O substituting for As (O_As) in monoclinic gallium aluminum arsenide GaAl2As3 (Cc) (defect formation energy minimized over growth conditions) was studied in ML-r²SCAN with HSE06 band edges (remark: further charges may be stable), where its formation energy with Fermi level in mid gap equals 2.70 eV.
Within ML-r²SCAN with HSE06 band edges, N substituting for O (N_O) in beta-Lu2Si2O7 (defect formation energy minimized over growth conditions) (remark: further charges may be stable) is found to have a formation energy with Fermi level in mid gap of 1.76 eV.
Within ML-r²SCAN with HSE06 band edges, an O monovacancy (v_O) in palmierite-type V2Ba3O8 (defect formation energy minimized over growth conditions) (remark: further charges may be stable) is found to have a formation energy with Fermi level in mid gap of -0.84 eV.
Within an ML model of the study of a defect (r²SCAN, against HSE06's band edges, with one trapped carrier's self-interaction removed), Tl substituting for In (Tl_In) in orthorhombic ordered Al0.25In0.75Sb (Pnnm) (remark: further charges may be stable) is found to have a defect's formation energy in mid-gap, under the growth that favours it of 0.43 eV.
Zn substituting for Li (Zn_Li) in tetragonal lithium thulium oxide LiTmO2 (I4_1/amd) was studied in an ML model of the study of a defect (r²SCAN, against HSE06's band edges) (remark: further charges may be stable), where its defect's formation energy in mid-gap, under the growth that favours it equals 0.50 eV.
Within ML-r²SCAN+rVV10 with HSE06 band edges, Te substituting for As (Te_As) in cubic scandium arsenide ScAs (F-43m) (defect formation energy minimized over growth conditions) (remark: further charges may be stable) is found to have a formation energy with Fermi level in mid gap of 0.35 eV.
A Tl interstitial (Tl_i) in monoclinic thallium indium selenide Tl3InSe3 (P2_1/m) (defect formation energy minimized over growth conditions) was studied in ML-r²SCAN+rVV10 with HSE06 band edges (remark: further charges may be stable), where its formation energy with Fermi level in mid gap equals 1.02 eV.
Within an ML model of the study of a defect (r²SCAN, against HSE06's band edges, with one trapped carrier's self-interaction removed), a B-on-N antisite defect (B_N) in c-BN (remark: further charges may be stable) is found to have a defect's formation energy in mid-gap, under the growth that favours it of 5.52 eV.
The Cu interstitial (Cu_i) in α-Al4SiC4 (defect formation energy minimized over growth conditions) was studied in ML-r²SCAN with HSE06 band edges (remark: further charges may be stable), where its formation energy with Fermi level in mid gap equals 2.83 eV.
C substituting for O (C_O) in orthorhombic calcium vanadium oxide CaV2O4 (Fddd) (defect formation energy minimized over growth conditions) was studied in ML-r²SCAN with HSE06 band edges (remark: further charges may be stable), where its formation energy with Fermi level in mid gap equals 3.65 eV.
In vacancy in InSnSe3 (P-31m) (in the growth that favours it most) was studied in ML-r²SCAN with HSE06 band edges (remark: further charges may be stable), where its formation energy with Fermi level in mid gap equals 2.14 eV.
Within ML-r²SCAN with HSE06 band edges, a Ta monovacancy (V_Ta) in rhombohedral strontium tantalum oxide Sr3Ta2O8 (R-3m) (defect formation energy minimized over growth conditions) (remark: further charges may be stable) is found to have a formation energy with Fermi level in mid gap of 4.02 eV.
Within ML-r²SCAN+rVV10 with HSE06 band edges, S on P's site in AgIn3P2Se2 (P-4m2) (in the growth that favours it most) (remark: further charges may be stable) is found to have a formation energy with Fermi level in mid gap of 0.28 eV.
Within ML-r²SCAN with HSE06 band edges, Ga substituting for Hf (Ga_Hf) in rhombohedral zinc hafnium oxide ZnHfO3 (R3c) (defect formation energy minimized over growth conditions) (remark: further charges may be stable) is found to have a formation energy with Fermi level in mid gap of 0.40 eV.
Within an ML model of the study of a defect (r²SCAN, against HSE06's band edges), interstitial Ga in LaBiO3 (R3c) (remark: further charges may be stable) is found to have a defect's formation energy in mid-gap, under the growth that favours it of 3.07 eV.
A Cd interstitial (Cd_i) in orthorhombic ordered Hg0.5Cd0.5S (Pmn2_1) (defect formation energy minimized over growth conditions) was studied in ML-r²SCAN+rVV10 with HSE06 band edges (remark: further charges may be stable), where its formation energy with Fermi level in mid gap equals 0.95 eV.